* interface of YLuO<sub>3</sub> with LaScO<sub>3</sub>, pseudomorphic on Sr<sub>0.5</sub>Pb<sub>0.5</sub>HfO<sub>3</sub>(001): an ML model of a dielectric-dependent hybrid with spin–orbit coupling (remark: this method failed a lab check) conduction band lineup (LaScO<sub>3</sub> measured from YLuO<sub>3</sub>) -0.51 eV
* β-AlIn0.5Ga0.5O3/β-In0.5Ga1.5O3 on β-Al0.75In0.5Ga0.75O3(−201): an ML model of a dielectric-dependent hybrid with spin–orbit coupling (remark: this method failed a lab check) conduction band lineup (β-In<sub>0.5</sub>Ga<sub>1.5</sub>O<sub>3</sub> measured from β-AlIn<sub>0.5</sub>Ga<sub>0.5</sub>O<sub>3</sub>) -0.44 eV
* β-Al0.5Ga1.5O3/β-Al0.5In0.5GaO3 on β-Al0.5Ga1.5O3(001): an ML model of a dielectric-dependent hybrid with spin–orbit coupling (remark: this method failed a lab check) conduction band lineup (β-Al<sub>0.5</sub>In<sub>0.5</sub>GaO<sub>3</sub> measured from β-Al<sub>0.5</sub>Ga<sub>1.5</sub>O<sub>3</sub>) -0.48 eV
* interface of LaInO<sub>3</sub> with Ba<sub>0.5</sub>Pb<sub>0.5</sub>Sn<sub>0.75</sub>Zr<sub>0.25</sub>O<sub>3</sub>, pseudomorphic on PbHfO<sub>3</sub>(001): an ML model of a dielectric-dependent hybrid with spin–orbit coupling (remark: this method failed a lab check) conduction band lineup (Ba<sub>0.5</sub>Pb<sub>0.5</sub>Sn<sub>0.75</sub>Zr<sub>0.25</sub>O<sub>3</sub> measured from LaInO<sub>3</sub>) -0.52 eV
* BiAl0.75Sc0.25O3/PbTiO3 on Sr0.5Pb0.5TiO3(001): an ML model of a dielectric-dependent hybrid with spin–orbit coupling (remark: this method failed a lab check) conduction band lineup (PbTiO<sub>3</sub> measured from BiAl<sub>0.75</sub>Sc<sub>0.25</sub>O<sub>3</sub>) -0.26 eV
* interface of KTa<sub>x</sub>Sb<sub>1−x</sub>O<sub>3</sub> (x = 0.5) with Ba<sub>x</sub>Pb<sub>1−x</sub>HfO<sub>3</sub> (x = 0.5), pseudomorphic on KTa<sub>0.25</sub>Nb<sub>0.75</sub>O<sub>3</sub>(001): an ML model of a dielectric-dependent hybrid with spin–orbit coupling (remark: this method failed a lab check) conduction band lineup (Ba<sub>0.5</sub>Pb<sub>0.5</sub>HfO<sub>3</sub> measured from KTa<sub>0.5</sub>Sb<sub>0.5</sub>O<sub>3</sub>) -0.03 eV
* LaAl0.75Lu0.25O3/SrSnO3 on SrTiO3(001): an ML model of a dielectric-dependent hybrid with spin–orbit coupling (remark: this method failed a lab check) conduction band lineup (SrSnO<sub>3</sub> measured from LaAl<sub>0.75</sub>Lu<sub>0.25</sub>O<sub>3</sub>) -2.36 eV
* interface of β-(In<sub>x</sub>Ga<sub>1−x</sub>)<sub>2</sub>O<sub>3</sub> (x = 0.25) with β-AlIn<sub>x</sub>Ga<sub>1−x</sub>O<sub>3</sub> (x = 0.5), pseudomorphic on β-AlGaO<sub>3</sub>(010): an ML model of a dielectric-dependent hybrid with spin–orbit coupling (remark: this method failed a lab check) conduction band lineup (β-AlIn<sub>0.5</sub>Ga<sub>0.5</sub>O<sub>3</sub> measured from β-In<sub>0.5</sub>Ga<sub>1.5</sub>O<sub>3</sub>) 0.55 eV
* interface of β-AlGaO<sub>3</sub> with β-Al<sub>x</sub>In<sub>1−x</sub>GaO<sub>3</sub> (x = 0.5), pseudomorphic on β-Al<sub>1.25</sub>In<sub>0.25</sub>Ga<sub>0.5</sub>O<sub>3</sub>(001): an ML model of a dielectric-dependent hybrid with spin–orbit coupling (remark: this method failed a lab check) conduction band lineup (β-Al<sub>0.5</sub>In<sub>0.5</sub>GaO<sub>3</sub> measured from β-AlGaO<sub>3</sub>) -1.02 eV
* K0.5Ag0.5NbO3/SrTiO3 on SrTiO3(001): an ML model of a dielectric-dependent hybrid with spin–orbit coupling (remark: this method failed a lab check) conduction band lineup (SrTiO<sub>3</sub> measured from K<sub>0.5</sub>Ag<sub>0.5</sub>NbO<sub>3</sub>) 0.60 eV
* interface of La<sub>x</sub>Y<sub>1−x</sub>InO<sub>3</sub> (x = 0.5) with SrHfO<sub>3</sub>, pseudomorphic on SrTiO<sub>3</sub>(001): an ML model of a dielectric-dependent hybrid with spin–orbit coupling (remark: this method failed a lab check) conduction band lineup (SrHfO<sub>3</sub> measured from La<sub>0.5</sub>Y<sub>0.5</sub>InO<sub>3</sub>) 0.75 eV
* interface of LaSc<sub>x</sub>In<sub>1−x</sub>O<sub>3</sub> (x = 0.75) with PbHfO<sub>3</sub>, pseudomorphic on BaSn<sub>0.25</sub>Ti<sub>0.75</sub>O<sub>3</sub>(001): an ML model of a dielectric-dependent hybrid with spin–orbit coupling (remark: this method failed a lab check) conduction band lineup (PbHfO<sub>3</sub> measured from LaSc<sub>0.75</sub>In<sub>0.25</sub>O<sub>3</sub>) -2.51 eV
* interface of LaInO<sub>3</sub> with KNbO<sub>3</sub>, pseudomorphic on KNbO<sub>3</sub>(001): an ML model of a dielectric-dependent hybrid with spin–orbit coupling (remark: this method failed a lab check) conduction band lineup (KNbO<sub>3</sub> measured from LaInO<sub>3</sub>) -2.16 eV
* interface of β-Al<sub>1.5</sub>In<sub>0.25</sub>Ga<sub>0.25</sub>O<sub>3</sub> with β-Al<sub>x</sub>In<sub>1−x</sub>GaO<sub>3</sub> (x = 0.75), pseudomorphic on β-Al<sub>0.5</sub>Ga<sub>1.5</sub>O<sub>3</sub>(−201): an ML model of a dielectric-dependent hybrid with spin–orbit coupling (remark: this method failed a lab check) conduction band lineup (β-Al<sub>0.75</sub>In<sub>0.25</sub>GaO<sub>3</sub> measured from β-Al<sub>1.5</sub>In<sub>0.25</sub>Ga<sub>0.25</sub>O<sub>3</sub>) -0.49 eV
* BiScO3/PbHf0.5Ti0.5O3 on Ba0.5Pb0.5Zr0.5Sn0.5O3(001): an ML model of a dielectric-dependent hybrid with spin–orbit coupling (remark: this method failed a lab check) conduction band lineup (PbHf<sub>0.5</sub>Ti<sub>0.5</sub>O<sub>3</sub> measured from BiScO<sub>3</sub>) 0.02 eV
* interface of β-Al<sub>0.5</sub>In<sub>0.25</sub>Ga<sub>1.25</sub>O<sub>3</sub> with β-Al<sub>1.25</sub>In<sub>0.25</sub>Ga<sub>0.5</sub>O<sub>3</sub>, pseudomorphic on β-Al<sub>1.5</sub>Ga<sub>0.5</sub>O<sub>3</sub>(010): an ML model of a dielectric-dependent hybrid with spin–orbit coupling (remark: this method failed a lab check) conduction band lineup (β-Al<sub>1.25</sub>In<sub>0.25</sub>Ga<sub>0.5</sub>O<sub>3</sub> measured from β-Al<sub>0.5</sub>In<sub>0.25</sub>Ga<sub>1.25</sub>O<sub>3</sub>) 0.56 eV
* interface of KNbO<sub>3</sub> with PbSnO<sub>3</sub>, pseudomorphic on K<sub>0.5</sub>Na<sub>0.5</sub>TaO<sub>3</sub>(001): an ML model of a dielectric-dependent hybrid with spin–orbit coupling (remark: this method failed a lab check) conduction band lineup (PbSnO<sub>3</sub> measured from KNbO<sub>3</sub>) 0.72 eV
* La0.5Y0.5ScO3/KTa0.5Nb0.5O3 on YAl0.25Lu0.75O3(001): an ML model of a dielectric-dependent hybrid with spin–orbit coupling (remark: this method failed a lab check) conduction band lineup (KTa<sub>0.5</sub>Nb<sub>0.5</sub>O<sub>3</sub> measured from La<sub>0.5</sub>Y<sub>0.5</sub>ScO<sub>3</sub>) -3.01 eV
* interface of CaZrO<sub>3</sub> with YLuO<sub>3</sub>, pseudomorphic on PrScO<sub>3</sub>(001): an ML model of a dielectric-dependent hybrid with spin–orbit coupling (remark: this method failed a lab check) conduction band lineup (YLuO<sub>3</sub> measured from CaZrO<sub>3</sub>) 1.21 eV
* β-Al0.75In0.5Ga0.75O3/β-Al0.25Ga1.75O3 on β-In0.25Ga1.75O3(010): an ML model of a dielectric-dependent hybrid with spin–orbit coupling (remark: this method failed a lab check) conduction band lineup (β-Al<sub>0.25</sub>Ga<sub>1.75</sub>O<sub>3</sub> measured from β-Al<sub>0.75</sub>In<sub>0.5</sub>Ga<sub>0.75</sub>O<sub>3</sub>) 0.18 eV
* β-In0.5Ga1.5O3/β-AlGaO3 on β-Al1.5Ga0.5O3(010): an ML model of a dielectric-dependent hybrid with spin–orbit coupling (remark: this method failed a lab check) conduction band lineup (β-AlGaO<sub>3</sub> measured from β-In<sub>0.5</sub>Ga<sub>1.5</sub>O<sub>3</sub>) 1.80 eV
* interface of β-Y<sub>2</sub>O<sub>3</sub> with β-(Al<sub>x</sub>Ga<sub>1−x</sub>)<sub>2</sub>O<sub>3</sub> (x = 0.625), pseudomorphic on β-Ga<sub>2</sub>O<sub>3</sub>(−201): an ML model of a dielectric-dependent hybrid with spin–orbit coupling (remark: this method failed a lab check) conduction band lineup (β-Al<sub>1.25</sub>Ga<sub>0.75</sub>O<sub>3</sub> measured from β-Y<sub>2</sub>O<sub>3</sub>) -0.74 eV
* interface of β-(Al<sub>x</sub>In<sub>1−x</sub>)<sub>2</sub>O<sub>3</sub> (x = 0.75) with β-Al<sub>0.25</sub>In<sub>0.25</sub>Ga<sub>1.5</sub>O<sub>3</sub>, pseudomorphic on β-Al<sub>0.5</sub>Ga<sub>1.5</sub>O<sub>3</sub>(001): an ML model of a dielectric-dependent hybrid with spin–orbit coupling (remark: this method failed a lab check) conduction band lineup (β-Al<sub>0.25</sub>In<sub>0.25</sub>Ga<sub>1.5</sub>O<sub>3</sub> measured from β-Al<sub>1.5</sub>In<sub>0.5</sub>O<sub>3</sub>) -0.78 eV
* Ba0.5Pb0.5TiO3/LaAl0.25Ga0.75O3 on NdScO3(001): an ML model of a dielectric-dependent hybrid with spin–orbit coupling (remark: this method failed a lab check) conduction band lineup (LaAl<sub>0.25</sub>Ga<sub>0.75</sub>O<sub>3</sub> measured from Ba<sub>0.5</sub>Pb<sub>0.5</sub>TiO<sub>3</sub>) 2.15 eV